Machine-learning estimates, not calculations

We ran ML-estimated HSE on the complex formed by yttrium incorporated on the zirconium sublattice and boron incorporated on the zirconium sublattice (Y_Zr–B_Zr) in ordered Hf0.5Zr0.5O2 (Pc) (an ordered alloy) (remark: shallow levels aren't counted) and found that its trap level Et − Ev (0/2-) is 1.41 eV.
When S on O's site next to interstitial Na in HfO2 (Pca21) is calculated with ML-estimated HSE (remark: shallow levels aren't counted), the trap level Et − Ev (3+/+) is 1.86 eV.